Estimates, from a fitted model

Table. ML-estimated c lattice parameter [Å].
RbSmAlF6 [P6_322, No. 182] 8.1
RbNi2S2 [I4/mmm, No. 139] 13.8
YZnAgAs2 [P-3m1, No. 164] 6.2
ErCoYO [R-3m, No. 166] 15.2
LuMn2 [P-3m1] 6.4
Ca2CuHC3 [P4/mbm, No. 127] 7.4
Al2BaN5O2PrTi2 [P6_3mc, No. 186] 18.1
P10F7I [P-31m, No. 162] 8.8
Sm3MgAlS7 [P63] 6.1
SmV2Co10 [I4/mmm] 6.8
LaPt2In2 [I4/mmm] 9.8
YZrPt [P4/nmm] 6.1
Mn0.87Co0.087Ti0.0097Pd0.3333 [P6_3/mmc, No. 194] 7.6
YAl2C2 [P4/mbm, No. 127] 6.3
ScMnSi [P-62m] 4.24
Ho3Al3NiGe2 [P-62m, No. 189] 4.09